Estimates from a network trained on simulations for possibly hypothetical materials (not simulated directly)

ML-r²SCAN+rVV10 gives the (40-1) facet of CuLiTe3Ti (space group C2/m, monoclinic) (from the bulk band edges) an ionization potential of 4.76 eV. ML-DD-RSH-CAM gives a missing O atom in AcBi11O36PbSc10Ti (space group P1, triclinic) (remark: further charges may be stable) a transition level above valence band (+1/0) of 3.27 eV. ML-r²SCAN+rVV10 gives the In (101) [I4/mmm]/BAs (110) [F-43m] interface (remark: this method failed a lab check) a work of separation of 1.12 J/m². ML-r²SCAN with HSE06 band edges predicts that ScPd3 on a ZnTe (110) substrate (remark: this method failed a lab check) has an electron barrier of 0.98 eV. ML-r2SCAN predicts that FeGe2Ti (space group Pbam, orthorhombic) (remark: without LO-TO splitting) has a highest zone-center phonon of 321 cm-1. ML-HSE06 with spin–orbit coupling predicts that In0.5Ga0.5Sb/In0.5Ga0.5As on InP(001) (remark: this method failed a lab check) has a hole barrier from the first layer into the second of 1.01 eV. ML-r2SCAN predicts that Ti3Ni4Sb4 (space group I-42m) (temperature: 300) has a mean lattice thermal conductivity with one isotope of each element at 300 K by the Boltzmann equation in r2SCAN of 11.4 W/(m K). ML-r2SCAN gives the interface between largely disordered LuNb and a-HfO2 (remark: a learned potential made the glass) a unrelaxed work of separation of 4.28 J/m². ML-r²SCAN+rVV10 gives Ga4MgMnSe8 (space group P-4, tetragonal) an electron effective mass of 0.32 m_e. ML-r²SCAN+rVV10 predicts that I4/mmm Na2HgO2(001) on P213 RuSi(100) (remark: this method failed a lab check) has a work of separation of 1.52 J/m². ML-r2SCAN predicts that amorphous Co63Fe20Y17 (remark: a learned potential made the glass; the modulus is about 15% above a fully relaxed glass's) has a Young's modulus of 105 GPa. ML-r²SCAN+rVV10 gives non-crystalline (SiO2)0.54(Bi2O3)0.135(BaO)0.233(B2O3)0.092 (remark: a learned potential made the glass) a density of 4.58 g/cm³. ML-r2SCAN gives Mg2Cu3As (space group R-3m) a predicted band gap of 0.00 eV. ML-r²SCAN, quasi-harmonic to first order predicts that AuNSc4Sn (space group Cmcm, orthorhombic) has a mean linear thermal expansion at 300 K by r2SCAN of 10.4 10⁻⁶/K. ML-RPBE gives the (111) surface of UPt5Sc2 (space group Cm) an adsorption energy of H by RPBE of -0.32 eV. ML-r²SCAN+rVV10 with HSE06 band edges predicts that C at the O position in O3PdSe (space group C2/m, monoclinic) (remark: further charges may be stable) has a transition level above valence band (0/-1) of 1.53 eV. ML-r²SCAN+rVV10 gives NaSbTe2 (space group R-3m, rhombohedral) a mean lattice thermal conductivity with one isotope of each element at 300 K by the Boltzmann equation in r2SCAN of 1.24 W/(m K). ML-r2SCAN gives Nb on a BP (001) substrate an interface energy of 0.56 J/m². ML-r²SCAN+U gives Ca2CuF8Mn (space group C2, monoclinic) a predicted band gap of 1.27 eV. ML-r²SCAN+rVV10 predicts that non-crystalline Si0.7Ba0.2La0.1O0.857N0.595 (remark: a learned potential made the glass) has a Young's modulus of 91 GPa. ML-r2SCAN gives crystalline NiMoC2 on amorphous HfO2 (remark: a learned potential made the glass) a unrelaxed work of separation of 1.48 J/m². ML-PBEsol with spin–orbit coupling predicts that Bi2Tl (space group P6/mmm, hexagonal) has a resistivity at 300 K of 40.7 μΩ cm. ML-r2SCAN predicts that Al7Au4GaPt4 (space group P4/mmm, tetragonal) has a resistivity at 300 K of 13.8 μΩ cm. an ML model of a dielectric-dependent hybrid with spin–orbit coupling predicts that a β-Al1.25In0.5Ga0.25O3/β-(InxGa1−x)2O3 (x = 0.125) heterostructure, pseudomorphic on β-Ga2O3(010) (remark: this method failed a lab check) has an electron barrier from the first layer into the second of -0.63 eV.